Machine-learning estimates, not calculations

crystal & functional & remark & interfacial work of separation [J m⁻²] \\
\hline
HfRu(100)/LaBO3(101) & ML-r2SCAN+rVV10 & this method failed a lab check: work of separation & 1.37 \\
Y3Ge5(011)/YGe3(010) & ML-r2SCAN+rVV10 & - & 2.13 \\
WC(10-11)/Na(111) & ML-r2SCAN+rVV10 & - & 1.3 \\
Pnma Ir2Si(001) on Pmn21 Cu2CdSiSe4(010) & ML-r2SCAN+rVV10 & this method failed a lab check: work of separation & 1.21 \\
RuO2(100)/YAlO3(001) & ML-r2SCAN+rVV10 & this method failed a lab check: work of separation & 2.88 \\
HoTl(111)/PdTe2(0001) & ML-r2SCAN+rVV10 & - & 2.13 \\
LuS(100)/PtTe(0001) & ML-r2SCAN+rVV10 & - & 1.21 \\
TaRu(111)/LiAlSi(100) & ML-r2SCAN+rVV10 & this method failed a lab check: work of separation & 4.07 \\
SrN6(011)/LiI(100) & ML-r2SCAN+rVV10 & - & 0.35 \\
Sr2Ge(100)/BiGaO3(100) & ML-r2SCAN+rVV10 & - & 1.5 \\
WC(10-10)/Pb3O4(100) & ML-r2SCAN+rVV10 & this method failed a lab check: work of separation & 1.58 \\
LaSn3(100)/CaSe(100) & ML-r2SCAN+rVV10 & this method failed a lab check: work of separation & 0.65 \\
Sc5Ge3(0001)/NbAs(103) & ML-r2SCAN+rVV10 & - & 2.26 \\
ZrS3(001)/tetragonal PbTiO3(100) & ML-r2SCAN+rVV10 & - & 0.4 \\
NiSb2(010)/Ir(110) & ML-r2SCAN+rVV10 & - & 3.44 \\
LuPd(111)/Pd3Sn(111) & ML-r2SCAN+rVV10 & - & 2.88 \\
Pm-3m ScPt(111) on R-3m RbTmO2(10-11) & ML-r2SCAN+rVV10 & this method failed a lab check: work of separation & 1.43 \\
HoS(100)/CsF(100) & ML-r2SCAN+rVV10 & this method failed a lab check: work of separation & 0.55 \\
Pt(111)/B-terminated YB2(0001) & ML-r2SCAN+rVV10 & this method has passed no lab check, and failed one on pairs that react & 5 \\
P63/mmc Zr2InN(0001) on Imm2 Cu2GeTe3(010) & ML-r2SCAN+rVV10 & - & 2.6 \\
Pd3S(001)/Ti(0001) & ML-r2SCAN+rVV10 & - & 4.18 \\
P63/mmc NiSb(10-10) on P63/mmc Hf(0001) & ML-r2SCAN+rVV10 & - & 2.73 \\
Ru2B3(10-10)/Fe3Al(110) & ML-r2SCAN+rVV10 & - & 4.78 \\
Ta(110) on Pd2Si(11−21) (Fe2P structure) & ML-r2SCAN+rVV10 & this method has passed no lab check, and failed one on pairs that react & 4.04 \\
P-3m1 Ag2F(01-11) on Pm-3m YPd3(100) & ML-r2SCAN+rVV10 & - & 2.64 \\
Pnma CaSnO3(100) on Pnma LaGaO3(001) & ML-r2SCAN+rVV10 & - & 3.1 \\
V6C5(0001)/AlTi4N3(0001) & ML-r2SCAN+rVV10 & - & 6.65 \\
NiAl(110) on B-ended AlB2(0001) (aluminium diboride structure) & ML-r2SCAN+rVV10 & this method has passed no lab check, and failed one on pairs that react & 3.17 \\
Cmcm CaSO4(010) on I4/mmm Na4OI2(001) & ML-r2SCAN+rVV10 & - & 0.21 \\
Ba2BiSbO6(11-20)/KTbS2(10-14) & ML-r2SCAN+rVV10 & - & 0.67 \\
TaTe4(100)/tetragonal GeO2(110) & ML-r2SCAN+rVV10 & this method failed a lab check: work of separation & 0.47 \\
PtIn2(111)/SnS(100) & ML-r2SCAN+rVV10 & this method failed a lab check: work of separation & 0.7 \\